# Learned estimates of DFT results for real and hypothetical materials (not simulated directly)

We ran ML-r2SCAN on crystalline TaAlN₂ on an a-Al₂O₃ substrate, with 7 interfacial O atoms per nm² (remark: a learned potential made the glass; this method failed a lab check) and found that its effective metal work function is 4.74 eV.
When CoTa on an a-HfO₂ substrate, with 2 interfacial O atoms per nm² is calculated with ML-r2SCAN (remark: a learned potential made the glass; this method failed a lab check), the effective metal work function is 4.04 eV.
We ran ML-r2SCAN on InTa on amorphous Al2O3 with 2 O/nm² between them (remark: a learned potential made the glass; this method failed a lab check) and found that its effective metal work function is 4.37 eV.
When Tc₃Ta on an a-ZrO₂ substrate, with 7 interfacial O atoms per nm² is calculated with ML-r2SCAN (remark: a learned potential made the glass; this method failed a lab check), the effective metal work function is 4.56 eV.
When Cd3Sn on amorphous HfSiO4 with 7 O/nm² between them is calculated with ML-r2SCAN (remark: a learned potential made the glass; this method failed a lab check), the effective metal work function is 5.04 eV.
When largely disordered Zr3Ni on amorphous Al2O3 is calculated with ML-r2SCAN (remark: a learned potential made the glass; this method failed a lab check), the effective metal work function is 3.60 eV.
When crystalline Zr₃NbN₄ on an a-ZrO₂ substrate, with 2 interfacial O atoms per nm² is calculated with ML-r2SCAN (remark: a learned potential made the glass; this method failed a lab check), the effective metal work function is 3.75 eV.
When Ca₃W on an a-Al₂O₃ substrate is calculated with ML-r2SCAN (remark: a learned potential made the glass; this method failed a lab check), the effective metal work function is 3.28 eV.
We ran ML-r2SCAN on Mo3La on amorphous SiO2 (remark: a learned potential made the glass; this method failed a lab check) and found that its effective metal work function is 3.24 eV.
When SbTa on an a-SiO₂ substrate is calculated with ML-r2SCAN (remark: a learned potential made the glass; this method failed a lab check), the effective metal work function is 4.55 eV.
When crystalline AuGa on amorphous ZrO2 is calculated with ML-r2SCAN (remark: a learned potential made the glass; this method failed a lab check), the effective metal work function is 4.11 eV.
We ran ML-r2SCAN on crystalline MoNbC₂ on an a-HfO₂ substrate (remark: a learned potential made the glass; this method failed a lab check) and found that its effective metal work function is 4.27 eV.